Predictions of a model fitted to DFT for known or invented materials (not first-principles results):

[ML-r²SCAN] Ti₃Ta₂Mo₄ in P3̄m1: plasma frequency = 4.73 eV